Task: estimate the ML-r²SCAN and HSE06 result for Ca6Y2S3O19 [Pmm2].
Answer: wavenumber of the most intense infrared band 918 1/cm